Values estimated by a neural network for possibly hypothetical materials.

When Y2HfIn2 [Immm, orthorhombic] is calculated with ML-r2SCAN, the T_lum (film thickness 10 nm) is 37.5 %.
When HfNb2B4 [Immm, orthorhombic] is calculated with ML-r2SCAN, the T_lum (film thickness 10 nm) is 23.3 %.
We ran ML-r2SCAN on Mn2TiAuN [P4/mmm] and found that its T_lum (film thickness 10 nm) is 25.7 %.
When Cu5TeSi [P4/mmm, tetragonal] is calculated with ML-r2SCAN, the T_lum (film thickness 10 nm) is 32.8 %.
We ran ML-r2SCAN on Bi2Pt4CuSb3 [P-4m2, tetragonal] and found that its T_lum (film thickness 10 nm) is 23.4 %.
We ran ML-r²SCAN+rVV10 on HfMgBi2 [R3m, rhombohedral] and found that its T_lum (film thickness 10 nm) is 26.7 %.
When SrLa5Gd6Ag12 [P4/mmm, tetragonal] is calculated with ML-r2SCAN, the T_lum (film thickness 10 nm) is 41.0 %.
We ran ML-r2SCAN on Ca2EuAl4Co5Sn4 [P4mm, tetragonal] and found that its T_lum (film thickness 10 nm) is 31.9 %.